| compound | symmetry | case | method | remark | formation energy of the defect with the Fermi level at mid-gap, under growth conditions that favour it [eV] |
|---|---|---|---|---|---|
| BaNd₂PdO₅ | P4/mbm | calcium replacing neodymium | an ML model of the study of a defect (r²SCAN+rVV10, against HSE06's band edges, with one trapped carrier's self-interaction removed) | further charges may be stable | -0.49 |